Estimated by a model fitted to DFT

## ferroelectric orthorhombic hafnium oxide, fluorine–nitrogen defect pair (F_i–N_O)
ML-estimated HSE06 hybrid DFT results
complex binding energy (> 0 is attractive) for (N_O-F_i)^+3 formed from N_O^+3 + F_i^0: 1.86 eV

## 4H-SiC in P63mc, C on Si's site next to Ti on Si's site
surrogate HSE06 hybrid DFT results
complex binding energy (> 0 is attractive) for neutral defects: 0.07 eV